A fitted model's guesses

[an ML model of a dielectric-dependent hybrid + SOC] β-AlGaO3/β-Al0.5In0.5GaO3 heterojunction, strained to β-Al0.75Ga1.25O3 (−201) (remark: this method failed a lab check): valence band discontinuity ΔEv (positive if higher in β-AlGaO3) = -0.7 eV
[an ML model of a dielectric-dependent hybrid + SOC] KTaO3/BaSnO3 heterojunction, strained to PrScO3 (001) (remark: this method failed a lab check): valence band discontinuity ΔEv (positive if higher in KTaO3) = 0.4 eV
[an ML model of a dielectric-dependent hybrid + SOC] Ba0.5Sr0.5TiO3/LaScO3 heterojunction, strained to SrZrO3 (001) (remark: this method failed a lab check): valence band discontinuity ΔEv (positive if higher in Ba0.5Sr0.5TiO3) = 0.5 eV
[an ML model of a dielectric-dependent hybrid + SOC] SrSnO3/BaZr0.75Ti0.25O3 heterojunction, strained to SrSnO3 (001) (remark: this method failed a lab check): valence band discontinuity ΔEv (positive if higher in SrSnO3) = -0.4 eV
[an ML model of a dielectric-dependent hybrid + SOC] La0.5Y0.5Ga0.5Lu0.5O3/CaHfO3 heterojunction, strained to SrTiO3 (001) (remark: this method failed a lab check): valence band discontinuity ΔEv (positive if higher in La0.5Y0.5Ga0.5Lu0.5O3) = 0.6 eV
[an ML model of a dielectric-dependent hybrid + SOC] PbZr0.5Sn0.5O3/CaTiO3 heterojunction, strained to SrSn0.75Ti0.25O3 (001) (remark: this method failed a lab check): valence band discontinuity ΔEv (positive if higher in PbZr0.5Sn0.5O3) = 0.6 eV
[an ML model of a dielectric-dependent hybrid + SOC] PbTi0.25Ge0.75O3/BaTiO3 heterojunction, strained to BaTiO3 (001) (remark: this method failed a lab check): valence band discontinuity ΔEv (positive if higher in PbTi0.25Ge0.75O3) = 0.6 eV
[an ML model of a dielectric-dependent hybrid + SOC] K0.5Na0.5TaO3/La0.5Bi0.5Al0.25Sc0.75O3 heterojunction, strained to SrTiO3 (001) (remark: this method failed a lab check): valence band discontinuity ΔEv (positive if higher in K0.5Na0.5TaO3) = -1.2 eV
[an ML model of a dielectric-dependent hybrid + SOC] BaZr0.25Ge0.75O3/CaSnO3 heterojunction, strained to SrTiO3 (001) (remark: this method failed a lab check): valence band discontinuity ΔEv (positive if higher in BaZr0.25Ge0.75O3) = 0.7 eV
[an ML model of a dielectric-dependent hybrid + SOC] β-(In0.25Ga0.75)2O3/β-Al1.5In0.25Ga0.25O3 heterojunction, strained to β-In0.25Ga1.75O3 (−201) (remark: this method failed a lab check): valence band discontinuity ΔEv (positive if higher in β-In0.5Ga1.5O3) = 0.5 eV
[an ML model of a dielectric-dependent hybrid + SOC] β-Al0.5In0.5GaO3/β-Ga2O3 heterojunction, strained to β-Al0.75In0.5Ga0.75O3 (−201) (remark: this method failed a lab check): valence band discontinuity ΔEv (positive if higher in β-Al0.5In0.5GaO3) = 0.3 eV
[an ML model of a dielectric-dependent hybrid + SOC] BaSnO3/BiScO3 heterojunction, strained to BiScO3 (001) (remark: this method failed a lab check): valence band discontinuity ΔEv (positive if higher in BaSnO3) = -1.4 eV
[an ML model of a dielectric-dependent hybrid + SOC] KTaO3/YIn0.75Lu0.25O3 heterojunction, strained to SrTiO3 (001) (remark: this method failed a lab check): valence band discontinuity ΔEv (positive if higher in KTaO3) = -0.4 eV
[an ML model of a dielectric-dependent hybrid + SOC] BaHf0.5Ti0.5O3/BiAlO3 heterojunction, strained to SrTiO3 (001) (remark: this method failed a lab check): valence band discontinuity ΔEv (positive if higher in BaHf0.5Ti0.5O3) = -0.7 eV
[an ML model of a dielectric-dependent hybrid + SOC] β-(In0.125Ga0.875)2O3/β-Al0.25In0.5Ga1.25O3 heterojunction, strained to β-Al0.5In0.5GaO3 (001) (remark: this method failed a lab check): valence band discontinuity ΔEv (positive if higher in β-In0.25Ga1.75O3) = -0.1 eV
[an ML model of a dielectric-dependent hybrid + SOC] β-Al2O3/β-(Al0.75Ga0.25)2O3 heterojunction, strained to β-Ga2O3 (001) (remark: this method failed a lab check): valence band discontinuity ΔEv (positive if higher in β-Al2O3) = 0.0 eV